Predictions of a model fitted to DFT for materials that may not exist (not simulated directly):

When CsCeCdTe3 (Cmcm, No. 63) is calculated with ML-r2SCAN+rVV10, the splitting of the top two valence bands is 0.000 eV.
When K2Se3 (Fmmm) is calculated with ML-r2SCAN+rVV10, the splitting of the top two valence bands is 0.403 eV.
When Mn2Zn3Ga10F36 (P4322, No. 95) is calculated with ML-r2SCAN, the splitting of the top two valence bands is 0.013 eV.
We ran ML-r2SCAN on Ca6ZnNb2O12 (C2/m, No. 12) and found that its splitting of the top two valence bands is 0.043 eV.
We ran ML-r2SCAN on TaAl2BiO7 (Imm2, No. 44) and found that its splitting of the top two valence bands is 0.408 eV.
We ran ML-r2SCAN on Pr(HCO2)3 (R3m, No. 160) and found that its splitting of the top two valence bands is 0.001 eV.
We ran ML-r2SCAN on PtSr2PbF8 (I4/mmm) and found that its splitting of the top two valence bands is 0.017 eV.
When GdSeBr (Pmmn, No. 59) is calculated with ML-r2SCAN+rVV10, the splitting of the top two valence bands is 0.067 eV.
When SiSnGeP2I (C2/m, No. 12) is calculated with ML-r2SCAN+rVV10, the splitting of the top two valence bands is 0.267 eV.
We ran ML-r2SCAN+rVV10 on Li10H8Br2O4 (P21/c, No. 14) and found that its splitting of the top two valence bands is 0.002 eV.
When Na3Sr2B6O12F (P63/m, No. 176) is calculated with ML-r2SCAN, the splitting of the top two valence bands is 0.002 eV.
We ran ML-r2SCAN on ZnPtO2 (Imma, No. 74) and found that its splitting of the top two valence bands is 1.042 eV.
We ran ML-r2SCAN on Rb3PdF5 (P4/mbm, No. 127) and found that its splitting of the top two valence bands is 0.001 eV.
When Cs2GeSeS2 (C2/m, No. 12) is calculated with ML-r2SCAN+rVV10, the splitting of the top two valence bands is 0.019 eV.
We ran ML-r2SCAN on BeP2 (P21/c, No. 14) and found that its splitting of the top two valence bands is 0.004 eV.
We ran ML-r2SCAN on LaAl7NF23 (Pbcn, No. 60) and found that its splitting of the top two valence bands is 0.001 eV.